crystal & space group & system & theory & remark & ε(0/-1) − E$_{v}$ [eV] \\
\hline
BiSbSe3 & R3m & C on Sb's site & ML-r²SCAN+rVV10 with HSE06 band edges & further charges may be stable & 0.03 \\